Estimates, from a fitted model

Each compound, then its ML-estimated band gap [electron-volts]
MoTe₁.₈₄O₀.₁₆ (P6₃/mmc): 0.89
CuScSe₂: 1.29
Al₂Pr₃PS₁₀: 2.76
Ir₀.₆₇S₀.₀₄Se₁.₉₆: 0.74
RbSbS₂O₈: 4.62
TaKSe₂: 1.07
Cs₁.₅₅K₀.₄₅InAgBr₆: 2.55
Ni0.95Cu0.05S: 0.41
CoRb₂Te₂: 1.83
InYbS3: 1.74
NaYW₄O₁₀: 1.12
AgO2Y: 3.69
CdBaGeSe₄: 2.55
Be2SnGeAs4 (I-4): 1.23
GdAs₅: 0.50
SnIn₄Se₇: 1.76
Co₄K₁₃SbO₁₃: 1.80
Be₀.₅Zn₀.₅Se (F4̄3m): 3.72
Tb₃Si₂Se₈I: 2.06
Al₂Ti₃Se₅: 0.59
Co₂Ba₃O₆: 1.04
In₀.₆Al₀.₄N: 2.38
Ga3SnNa3S8: 2.89
Eu₂ZnSn₂Se₀.₆S₅.₄O: 1.92
BiTeAsSe₂ (R3m): 0.32
NbCu₂K₃Sr₄O₁₀: 1.97
Al₇Ni₃BrO₁₃ (Pca2₁): 3.73
Dy₃AlS₆: 2.92
NbAlW3O13: 3.64
SrGe₀.₁₅Si₀.₈₅O₃: 6.32
Cd₂B₄Se₁₃: 2.03
HgK₂As₄Se₈: 1.73